Surrogate-model predictions

{"compound": "TiSe2(0001) covered by TiN(100)", "method": "ML-estimated r2SCAN+rVV10", "work of separation (WoS) [J/m2]": 1.2}
{"compound": "Pd2B(010) covered by Bi(0001)", "method": "ML-estimated r2SCAN+rVV10", "work of separation (WoS) [J/m2]": 1.2}